According to ML-r2SCAN+rVV10 with HSE06 band edges, Ge on the Se site in SrScAgSe2S in Cmcm, No. 63 (at the allowed chemical potentials that minimize its formation energy) (remark: further charges may be stable) has a formation energy with the Fermi level at midgap of 3.24 eV.
According to an ML model of the study of a defect (r2SCAN+rVV10, against HSE06's band edges), C on the Te site in SnGeTe2 in Pm, No. 6 (remark: further charges may be stable) has an E_f(defect) at E_F = (E_V + E_C)/2 for the most favorable chemical potentials of 2.84 eV.
At the ML-r2SCAN with HSE06 band edges level, S vacancy in AgMg3GaS5 in P1 (in the growth that favours it most) (remark: further charges may be stable) shows a formation energy with the Fermi level at midgap of 2.60 eV.
At the ML-r2SCAN with HSE06 band edges level, Na on the Zn site in ZnBe3Te4 in P-43m, No. 215 (at the allowed chemical potentials that minimize its formation energy) (remark: further charges may be stable) shows a formation energy with the Fermi level at midgap of 0.81 eV.